Task: estimate the ML-r²SCAN+rVV10 result for amorphous Zr41Ti39Ta20 oxide (remark: a learned potential made the glass).
Answer: elastic modulus (E) 121 GPa

Q: What does ML-r²SCAN+rVV10 give for glassy Zn0.36In0.33Zr0.31O1.475 (remark: a learned potential made the glass)?
A: The elastic modulus (E) is 110 GPa.